Estimated by a model fitted to DFT

surrogate HSE06 gives a complex of Li on the Ga site and a Fe interstitial in β-Ga2O3 a binding energy (positive if they attract) (Li_Ga(-2) + Fe_i(+1) → Li_Ga–Fe_i(-1)) of 1.52 eV.
estimated HSE06 predicts that a S_O substitution paired with S at an O site in bixbyite In2O3 (Ia-3) has a pair binding energy at total charge +6 of -0.95 eV.
estimated HSE06 gives an extra Cl atom between lattice sites paired with a single B atom replacing Ti at nearest-neighbour distance in rutile TiO2 a binding energy for B_Ti(-1) + Cl_i(+1) → B_Ti–Cl_i(0) of 0.82 eV.
estimated HSE06 gives N substituting for O next to a Cr atom at an interstitial site in wurtzite ZnO (P63mc) a E_B (neutral) of 2.03 eV.
ML-estimated HSE06 gives the Cl_Ge-N_i pair in germanium a binding energy of the neutral pair of 1.86 eV.
surrogate HSE06 predicts that an extra Mn atom between lattice sites as a nearest neighbour of Sc at a site normally held by Zr in monoclinic ZrO2 (P21/c) has an energy gain upon Sc_Zr(-1) + Mn_i(+1) → Sc_Zr–Mn_i(0) of 0.53 eV.
ML-predicted HSE06 predicts that the Mn interstitial in the first coordination shell of the B_Al substitutional defect in wurtzite AlN has a reaction energy gain for B_Al(0) + Mn_i(+1) → B_Al–Mn_i(+1) of 1.35 eV.
ML-HSE06 predicts that Se occupying one P site immediately neighbouring the N interstitial in zinc-blende GaP has a neutral-state association energy of 1.82 eV.
ML-HSE06 gives the nearest-neighbour pair of substitutional Sr on the Zr site and Ti occupying one Hf site in HfZrO4 (Pc) (an ordered alloy) a binding energy for Sr_Zr(-2) + Ti_Hf(-2) → Sr_Zr–Ti_Hf(-4) of -0.48 eV.
ML-HSE06 gives Fe on Y's site next to N on O's site in cubic Y2O3 (Ia-3) an association energy for Fe_Y(0) + N_O(-1) → Fe_Y–N_O(-1) of 0.66 eV.
ML-estimated HSE06 gives a nearest-neighbor pair of Y in place of one Hf atom and P at an O site in o-HfO2 (Pca21) a binding energy (positive if they attract) (Fermi level at the host's own trapped hole's level) of 1.06 eV.
surrogate HSE06 predicts that the W-on-Ga substitution paired with Sr substituting for Ga at nearest-neighbour distance in zinc-blende GaAs (F-43m) has a neutral-state association energy of 1.38 eV.